{"formula": "ordered CdSe0.5S0.5", "sg": "P-4m2, tetragonal", "xc": "ML-r2SCAN+rVV10", "estimated band gap [eV]": 1.24}
{"formula": "Y9Al3N2", "sg": "Pna21, orthorhombic", "xc": "ML-HSE06", "estimated band gap [eV]": 0.00}